Machine-learning estimates, not calculations

1. diamond cubic Si [Fd-3m], N_i interstitial next to a nickel atom at an interstitial site: ML-HSE06 binding energy (positive if they attract) (between neutral defects) 0.76 eV
2. wurtzite GaN, sodium atom occupying a gallium site next to an extra, interstitial gallium atom: ML-predicted HSE06 binding energy (positive if they attract) (Fermi level at the valence band's top) 3.14 eV